| formula | symmetry | functional | electron band mass [m_0] |
|---|---|---|---|
| Pb2FeWO6 | No. 12 | ML-r2SCAN+rVV10 | 1.0 |
| ScVCoO6 | Cm | ML-r2SCAN+U | 9 |
| PtIn10S10 | No. 55 | ML-r2SCAN+rVV10 | 0.17 |
| C16H8Ta2N2O2S2 | No. 2 | ML-r2SCAN+rVV10 | 5 |
| Rb2Y3Ti3IO15 | C2 | ML-r2SCAN, without spin-orbit coupling, over all directions | 1.7 |
| Rb2LiGaF6 | Fm-3m | ML-r²SCAN | 0.6 |
| Sn12H14MnN4O14 | No. 2 | ML-r2SCAN+U+rVV10 | 0.6 |
| C14H11CrNO2 | No. 2 | ML-r²SCAN | 10 |
| Na3I2F | No. 164 | ML-r2SCAN+rVV10 | 0.3 |
| LaYCrO6 | No. 1 | ML-r²SCAN | 11 |
| K3V2MoO8 | No. 164 | ML-r2SCAN+U | 2.4 |
| VO(AsO4) | Pnma | ML-r²SCAN | 4 |